Neither calculated nor measured, every value below is a machine-learned model's estimate of what the named method would find. Some random noise has been added.

The ML-estimated r2SCAN result for the relaxed separation work (lower of the values for leaving the impurity on the film or on the substrate) of TiAl(101) bonded to HfO2(110) (polar orthorhombic hafnia structure) with 2.1 atoms of F per square nanometre in between (remark: not checked against measurements) is 1.4 J/m2.
Turning to monoclinic HfO2 containing substitutional Ta on the Hf site and a single H atom replacing O as nearest neighbours, the ML-estimated HSE06 neutral-state binding energy amounts to 2.6 eV.
For Re(0001)/TiO2(101) (rutile structure) with H at a coverage of 0.67 ML between film and substrate (remark: not checked against measurements), ML-estimated r2SCAN gives the work of separation (relaxed, with the impurity staying on whichever surface gives the lower energy) as 0.6 J/m².
For a system consisting of the first-neighbour pair formed by the Cr interstitial and substitutional Fe on the Si site in SiGe, ordered as zinc blende (the real alloy is random) (remark: all defects neutral), the ML-estimated HSE06 pair binding energy is 2.1 eV.
The separation energy per unit area (after relaxation, impurity kept on the side that minimizes the energy) for the Sn(100)/ZrN(110) (rock salt structure) interface after the addition of a sheet density of 1.4e15 S atoms per cm² (remark: this method has passed no lab check, and failed one on pairs that react), according to ML-estimated r2SCAN+rVV10, is 0.7 J/m².
As for Sn(100) on KCl(001) (rock salt structure) with a sheet density of 1.2e15 B atoms per cm² where the two meet (remark: this method failed a lab check: a work of adhesion's change between two substrates), the interfacial work of separation (both surfaces relaxed, impurity retained by the one that binds it more strongly) with ML-estimated r2SCAN+rVV10 comes out at 0.43 J/m2.
With exchange and correlation described by ML-estimated HSE06, the binding energy (cost of moving the two defects far apart, all species neutral) for the 1NN complex of the Ca_Si substitutional defect with an interstitial B atom in SiGe is 3.80 eV.
The ML-estimated r2SCAN number for the work of separation (relaxed, with the impurity staying on whichever surface gives the lower energy) of the Ru(0001)/Pd-ended delafossite-type PdCoO2(0001) junction incorporating 4.2 atoms of F per square nanometre (remark: not checked against measurements) is 2.5 J/m2.
With ML-estimated HSE06, the total complex binding energy (summed formation energies of the neutral constituents minus that of the neutral cluster) for the Sb3GaV cluster in Ge (Fd-3m) is about 5.0 eV.
The ML-estimated r2SCAN+rVV10 impurity-modified work of separation for the Al3Sc(111)/TiSi2(001) (C49 structure) interface after the addition of B at a coverage of 1/4 ML (remark: this method has passed no lab check, and failed one on pairs that react) is 2.4 J/m2.
Note that the ML-estimated HSE06 neutral binding energy (referenced to the two isolated neutral defects, positive if pairing is favoured) for a single Sr atom replacing Ge with the Nb_i defect as its nearest neighbour in germanium is 2.2 eV.
The predicted interface segregation energy (lowest-energy interface site minus semiconductor bulk site) for the vanadium interstitial at the amorphous Al2O3/Si3Ge(001) interface (remark: an idealized interface; a learned potential made the glass), using ML-estimated r2SCAN, is about -1.47 eV.
